# Properties predicted by machine learning for known or invented materials

ML-r2SCAN+rVV10 with HSE06 band edges run on LaSb(100)/CdO(100) (remark: this method failed a lab check) finished: n-type Schottky barrier = -0.9 eV
ML-r2SCAN run on Rh3ZnAl2 (space group P21/c) finished: elastic shear modulus = 105 GPa